Wherever a method is named below, the value is a machine-learned estimate of what it would give, not a calculation or measurement. Some random noise has been added.

The predicted binding energy (positive if they attract) (between neutral defects) for the niobium–tantalum complex (Nb_Ga–Ta_Ga) in beta-Ga2O3, using ML-estimated HSE06, is -0.83 eV.
When N on S's site next to interstitial vanadium in 2H-WS2 (P63/mmc) is treated with ML-estimated HSE06, the pairing energy for neutral defects (positive if bound) is 3.07 eV.
If ML-estimated HSE06 is used for the Au-Cu pair (Auᵢ–Cuᵢ) in rutile (TiO₂), the resulting binding energy (positive if they attract) (between neutral defects) is 1.9 eV.
Note on a nearest-neighbor Sc_i–H_O pair in monoclinic Ga2O3: binding energy (positive if they attract) (between neutral defects) with ML-estimated HSE06 is 0.1 eV.
At the ML-estimated HSE06 level, the E_bind (neutral defects, isolated defects minus complex) for interstitial C next to interstitial Ni in ceria (CeO2) (Fm-3m) is 2.8 eV.
The ML-estimated HSE06 prediction for the binding energy of the complex for neutral defects (isolated defects minus complex) of Ru on B's site next to interstitial Pt in h-BN (P63/mmc) is 1.8 eV.
This section concerns a P–H defect pair (P_As–H_i) in zincblende gallium arsenide, whose pair binding energy for neutral defects (energy cost of separating the pair) in ML-estimated HSE06 is about 0.7 eV.
The ML-estimated HSE06 pair binding energy for neutral pair from neutral constituents (positive = bound) for a Cr–vacancy defect pair (CrGe–VO) in rutile germanium oxide is 1.5 eV.
The short answer is that the ML-estimated HSE06 complex binding energy (energy cost of separating the pair) for neutral defects for sulfur on the arsenic site complexed with an interstitial scandium atom in CuAu-type InGaAs2 (an ordered alloy) is 0.4 eV.
For In-site Cd paired with In-site Na (Cd_In–Na_In) in bixbyite diindium trioxide (Ia-3), the pairing energy (neutral defects, positive means attraction) expected from ML-estimated HSE06 is about 0.18 eV.
The ML-estimated HSE06 result for the binding energy (positive if they attract) (between neutral defects) of La on Cu's site next to interstitial Pt in Cu2O (Pn-3m) is 1.1 eV.
For the binding energy (positive if they attract) (between neutral defects) of the nitrogen–iron complex (N$_{O}$–Fe$_{i}$) in monoclinic HfO$_2$ (No. 14), ML-estimated HSE06 yields about 4.0 eV.
The ML-estimated HSE06 prediction for the binding energy (separated minus paired, all defects neutral) of the first-neighbour pair formed by a single zirconium atom replacing W and the H_S substitutional defect in 1L-WS2 is 1.4 eV.
We report the ML-estimated HSE06 binding energy (positive if they attract) (between neutral defects) for the complex formed by an iron interstitial and a scandium interstitial in zincblende ZnS (F4̄3m) as 2.32 eV.
For reference, the ML-estimated HSE06 E_bind (neutral pair from neutral constituents, positive if bound) for antimony at the carbon position adjacent to nitrogen at the carbon position in 4H-SiC is about 1.7 eV.
The entry for a complex of a boron self-interstitial and sulfur substituting for nitrogen in c-boron nitride records the ML-estimated HSE06 E_bind (isolated defects minus complex) for neutral pair from neutral constituents as about 0.5 eV.
If you need the pair binding energy (neutral defects, energy released on pairing) for Y on Zn's site next to interstitial F in ZnTe (F-43m), ML-estimated HSE06 gives 3.3 eV.
